Calculated results with some random noise added

compound & space group & case & functional & remark & result \\
\hline
AlN & - & O–Zr complex (O_N–Zr_Al) & approximate hybrid DFT (HSE06) & - & binding energy (positive if they attract) (O_N(+1) + Zr_Al(0) → O_N–Zr_Al(+1)) 0.44 eV \\
β-Ga2O3 & - & S–vacancy complex (S_O–V_Ga) & approximate hybrid DFT (HSE06) & S_O–v_Ga can rearrange into a lower defect & transition level above valence band (0/-1) 3.1 eV \\
alpha-quartz SiO2 & - & As–F complex (As_Si–F_O) & approximate hybrid DFT (HSE06) & - & binding energy (positive if they attract) (As_Si(+1) + F_O(+1) → As_Si–F_O(+2)) -1.45 eV \\
HfZrO4 & No. 7 & Al–F complex (Al_Zr–F_O), an ordered alloy & approximate hybrid DFT (HSE06) & - & binding energy (positive if they attract) (Al_Zr(-1) + F_O(+1) → Al_Zr–F_O(0)) 0.43 eV \\